Machine-learning estimates, not calculations

## HfO2 in P21/c, migration of interstitial Ru, monoclinic, charge 0
ML-r2SCAN results
diffusion barrier: 2.54 eV

## 3C-SiC, vacancy-mediated Bi_C (V_C partner), q = +1
surrogate r2SCAN results
rate-limiting migration barrier: 6.46 eV